Caption: K3Sr3MnZnN5 unit cell. ML-estimated bandgap: 0.26 electron volts. Caption: Pd3B2 unit cell. ML-estimated room-temperature resistivity: 16.0 microhm-centimetres. Caption: CuBiCO unit cell. ML-estimated bandgap: 1.21 electron volts. Caption: AsH8C2NS3 unit cell. ML-estimated average atomic volume: 12.33 Å³. Caption: Zr3Sn13Al4 unit cell. ML-estimated Debye temperature: 297 kelvins. Caption: TiSi2Ru2 unit cell. ML-estimated elastic constant c12: 150 GPa. Caption: In0.39Ga0.61CuSe2 unit cell. ML-estimated bandgap: 1.33 electron volts. Caption: CoSn3I unit cell. ML-estimated shear modulus G: 24 GPa. Caption: FeBr11Co3 unit cell. ML-estimated melting point: 525 K. Caption: Ca2CuTeO6 unit cell. ML-estimated bandgap: 2.71 electron volts. Caption: Na2SnSe0.25S0.75O6 unit cell. ML-estimated bandgap: 5.10 electron volts. Caption: Cu0.25Ag0.75Ge0.57Bi1.35 unit cell. ML-estimated Vickers hardness H_V: 1.39 GPa. Caption: Ti0.8323SbFe1.463V0.0347 unit cell. ML-estimated lattice thermal conductivity: 5.8 W/(m K). Caption: BaPd3S4 unit cell. ML-estimated compression modulus: 76 GPa. Caption: TlSnAsS5 unit cell. ML-estimated average atomic volume: 26.0 Å³. Caption: Na2B2Pd unit cell. ML-estimated highest phonon frequency ω_max: 880 cm⁻¹.